Machine-learning estimates, not calculations

Compound, Theory, Remark, Interface separation energy [J m⁻²]
Ni2B (110) [I4/mcm] grown on Li2S (111) [Fm-3m], ML-estimated r²SCAN+rVV10, this method failed a lab check: work of separation, 1.7
Nb (110) [Im-3m] grown on ScAuSn (100) [F-43m], ML-estimated r²SCAN+rVV10, this method failed a lab check: work of separation, 2.6
YPt2 (110) [Fd-3m] grown on TaN (10-10) [P-62m], ML-estimated r²SCAN+rVV10, -, 3.6
InBi (001) [P4/nmm] grown on ScSe (100) [Fm-3m], ML-estimated r²SCAN+rVV10, -, 0.5
YPt3 (100) [Pm-3m] grown on KAs (001) [P212121], ML-estimated r²SCAN+rVV10, this method failed a lab check: work of separation, 1
Pd3Sn (111) [Pm-3m] grown on Rh2P (110) [Fm-3m], ML-estimated r²SCAN+rVV10, -, 2.7
LaSF (001) [P4/nmm] grown on GeO2 (100) [P42/mnm], ML-estimated r²SCAN+rVV10, -, 0.3
Mn5Ge3 (10-10) [P63/mcm] grown on Ni2Si (100) [Pnma], ML-estimated r²SCAN+rVV10, -, 3.3
NiSi (001) [Pnma] grown on InSe (0001) [P-6m2], ML-estimated r²SCAN+rVV10, this method failed a lab check: work of separation, 0.5
P63/mmc InGaO3(0001) on R-3m NaTmS2(0001), ML-estimated r²SCAN+rVV10, -, 0.7
LuIr2 (100) [Fd-3m] grown on SrN2O6 (100) [Pa-3], ML-estimated r²SCAN+rVV10, this method failed a lab check: work of separation, 2.2
HfW2 (110) [Fd-3m] grown on ZrCoBi (110) [F-43m], ML-estimated r²SCAN+rVV10, this method failed a lab check: work of separation, 3.7